A fitted model's guesses for materials that may not exist (not simulated directly)

LaSn3N5 (P212121) by ML-r2SCAN → hole effective mass 3.8 m_0
CsRb2VTe3S (Cmc21) by ML-r2SCAN+rVV10 → K_0 14.7 GPa
junction between GaAsSb (Sb fraction 0.625) and Zn0.8125Mg0.1875S0.25Te0.75, coherently strained to (001)-oriented InP by ML-HSE06 + SOC (remark: this method failed a lab check) → electron barrier from GaAs0.375Sb0.625 into Zn0.8125Mg0.1875S0.25Te0.75 0.43 eV
non-crystalline Ge0.54Te0.3Ga0.09Se0.07 by an ML model of a learned potential → density 5.10 g/cm^3